Throughout this document, values are a machine-learned model's estimates of what the named functional would produce, not calculations or measurements. Some random noise has been added.

Estimated r²SCAN dopant segregation energy for an extra W atom between lattice sites at the interface of Si(110) with an overlayer of Ni3Ge (Cu3Au type) (remark: an idealized interface): -2.1 eV.
For nitrogen at an interstitial site complexed with lithium at an interstitial site in gallium(III) phosphide, the binding energy for neutral pair from neutral constituents (energy cost of separating the pair) at the estimated HSE level of theory is 2.6 eV.
For reference, the estimated HSE total association energy (energy released when the vacancy and all dopants come together, all species neutral) for the vacancy-centred AlBi3V cluster in Si-I is about 6.7 eV.
Entry for a complex of F at a site normally held by S and an adsorbed Cl atom at nearest-neighbour separation in monolayer WS2 (remark: all defects neutral): estimated HSE binding energy = 1.83 eV.
Here the Eb for neutral defects (> 0 is attractive) for interstitial H next to interstitial Ru in rutile TiO2 (P42/mnm) is given by estimated HSE as 0.5 eV.
For reference, the estimated r²SCAN relaxed separation work (lower of the values for leaving the impurity on the film or on the substrate) for Pd(001) deposited over 6.1 Zr atoms per square nanometre on Pd-terminated PdCoO2(0001) (delafossite type) (remark: not checked against measurements) is 3.4 J/m².
